Estimates for ideal, clean interfaces

compound	method	remark	work of separation [J/m²]
F-43m GaP(100) on I-42d CuBSe2(101)	estimated r²SCAN+rVV10	-	1.25
R-3m RbTmO2(0001) on P63/mmc WSe2(0001)	estimated r²SCAN+rVV10	-	0.32
FeAl6(100) deposited on c-BN(110)	estimated r²SCAN+rVV10	this method failed a lab check: work of separation	1.52
Im-3m K(100) on I4/mmm Y2BiO2(101)	estimated r²SCAN+rVV10	-	0.9
Pd(111) bonded to KCl(001)	estimated r²SCAN+rVV10	this method failed a lab check: a work of adhesion's change between two substrates	0.53
IrAs3(110) deposited on RbCaF3(110)	estimated r²SCAN+rVV10	-	0.61
MgCu2(100) deposited on BeSiN2(010)	estimated r²SCAN+rVV10	this method failed a lab check: work of separation	2.25
La2BiO2(101) deposited on ZnCl2(110)	estimated r²SCAN+rVV10	this method failed a lab check: work of separation	1.06
Fm-3m NaBr(100) on Fm-3m SrO(100)	estimated r²SCAN+rVV10	-	0.38
Fddd Sc2Te3(001) on Pm-3m BaZrO3(110)	estimated r²SCAN+rVV10	-	1.48
LaRu2(100) deposited on Mo3Ge(100)	estimated r²SCAN+rVV10	-	4.3
NaH(100) deposited on MoSe2(0001)	estimated r²SCAN+rVV10	-	0.29